formula & functional & remark & result \\
\hline
KTa0.25Sb0.75O3/CaTiO3 heterostructure grown on SrZr0.5Ti0.5O3(001) & an ML model of a dielectric-dependent hybrid + SOC & this method failed a lab check & conduction band step from KTa0.25Sb0.75O3 to CaTiO3 1.45 eV \\
β-Al1.5Ga0.5O3/β-Al0.25In0.25Ga1.5O3 heterostructure grown on β-Ga2O3(−201) & an ML model of a dielectric-dependent hybrid + SOC & this method failed a lab check & conduction band step from β-Al1.5Ga0.5O3 to β-Al0.25In0.25Ga1.5O3 -1.10 eV \\
SrHf0.75Ti0.25O3/Ba0.5Pb0.5ZrO3 heterostructure grown on Sr0.5Pb0.5Hf0.75Ge0.25O3(001) & an ML model of a dielectric-dependent hybrid + SOC & this method failed a lab check & conduction band step from SrHf0.75Ti0.25O3 to Ba0.5Pb0.5ZrO3 0.14 eV \\
Ba0.5Sr0.5Sn0.25Ge0.75O3/K0.5Na0.5NbO3 on PrScO3(001) & an ML model of a dielectric-dependent hybrid + SOC & this method failed a lab check & conduction band step from Ba0.5Sr0.5Sn0.25Ge0.75O3 to K0.5Na0.5NbO3 0.84 eV \\